Machine-learning estimates, not calculations

At the ML-r2SCAN level, interstitial Fe atoms in the +2 charge state in rhombohedral YOF shows a migration enthalpy of 2.08 eV. At the ML-estimated HSE06 level, migration of interstitial N in Y2O3 in Ia-3 (bixbyite, charge +1) shows an energy barrier for diffusion (excluding formation) of 1.79 eV. According to surrogate HSE06, Zr migration by the vacancy mechanism in ZnSe in F-43m (zinc-blende, on Zn's site, paired with a vacancy of Zn, charge 0) has an energy barrier for diffusion (excluding formation) of 1.63 eV. According to estimated HSE06, Lu on interstitial sites carrying total charge +3 in ZnS in F-43m (zinc-blende) has a diffusion barrier of 1.37 eV. At the ML-r2SCAN level, mobile interstitial P, q = +3 in AlN (wurtzite) shows a migration energy of 1.55 eV. At the surrogate HSE06 level, migration of interstitial Ru in C in Fd-3m (diamond-cubic, charge +1) shows an energy barrier for diffusion (excluding formation) of 2.1 eV. At the ML-predicted r2SCAN level, N on interstitial sites carrying total charge +1 in LaAlO3 (rhombohedral) shows a migration barrier of 1.63 eV. According to ML-estimated r2SCAN, the +4 state of interstitially diffusing Ta in ZrO2 in P42/nmc (tetragonal) has a migration barrier of 2.27 eV. At the surrogate r2SCAN level, P_int(+1) in HfSiO4 (zircon-type) shows a diffusion barrier of 0.95 eV. According to ML-predicted r2SCAN, O migration by the vacancy mechanism in TiC in Fm-3m (rock-salt, on Ti's site, paired with a vacancy of Ti) has a diffusion barrier of 4.69 eV. At the estimated HSE06 level, diffusing Au interstitials [-1] in zinc-blende AlAs shows a kinetic barrier to long-range diffusion of 0.75 eV. At the ML-estimated r2SCAN meta-GGA level, vanadium diffusing interstitially in monoclinic hafnium oxide (HfO2) in No. 14 (monoclinic, net charge +5) shows a migration barrier of 2.22 eV.